Within ML-r²SCAN, Sm4ReSiC2N2 (P4/nmm) is found to have a ratio of bulk modulus to shear modulus of 1.64.
Within ML-r²SCAN, Mg8Ti2ZnPt (P-62m) is found to have a ratio of bulk modulus to shear modulus of 1.94.
Within ML-r²SCAN+rVV10, BiBr3 (R-3) is found to have a ratio of bulk modulus to shear modulus of 1.86.
triclinic Ba2Ra2Sb2S (#1) was studied in ML-r²SCAN+rVV10, where its ratio of bulk modulus to shear modulus equals 1.84.